However they are worded, all statements below give machine-learned estimates of the named method's results, not calculations or measurements. Some random noise has been added.

The short answer is that the estimated HSE06 complex binding energy (neutral defects, positive means attraction) for Au_Si–Pd_i in zinc blende Si0.5Ge0.5 (modeled as an ordered alloy) is about 1.3 eV.
Estimated HSE06 neutral-pair binding energy (positive when the pair is more stable than its separate neutral parts) for MoTe2 monolayer with an added S atom on top of the layer sitting right next to one S atom in place of a host Mo atom: 0.91 eV.
System: the In-on-Si substitution where YGe meets Si(111) (remark: an idealized interface); functional: estimated r2SCAN; segregation energy (best interface site versus semiconductor bulk, negative values favour pile-up): -1.2 eV.
Modelling the Sc interstitial at the SiGe(100) face beneath a layer of MoIr (remark: an idealized interface) with estimated r2SCAN, one finds that the segregation energy (best interface site versus semiconductor bulk, negative values favour pile-up) is about -3.80 eV.
If you need the segregation energy (dopant energy at the best interface site minus that inside the semiconductor) for a single Cl interstitial where PdGe (MnP type) meets Si(111) (remark: an idealized interface), estimated r2SCAN gives about -2.6 eV.
In the estimated HSE06 description of a defect pair of a lithium atom occupying an aluminum lattice site and a fluorine atom occupying an oxygen lattice site in alpha-Al2O3, the pairing energy (energy released on pairing) for neutral defects is 6.9 eV.
Property: relaxed film-substrate work of separation; system: the Zn(0001)/Ti-ended Ti2AlC(0001) (211 MAX structure) boundary decorated with 12.4 atoms of N per square nanometre (remark: this method has passed no lab check, and failed one on pairs that react); estimated r2SCAN+rVV10 value: 2.1 J/m².
Property: segregation energy; system: the amorphous SrO/SiGe(100) interface with the Bi_Si substitutional defect (remark: an idealized interface; a learned potential made the glass); estimated r2SCAN value: -0.35 eV.
Next is NiAl(110) in contact with ThO2(111) (fluorite structure) across an interface containing 3.2 N atoms per square nanometre (remark: this method failed a lab check: a work of adhesion's change between two substrates), where estimated r2SCAN+rVV10 puts the work of separation at 1.2 J/m².
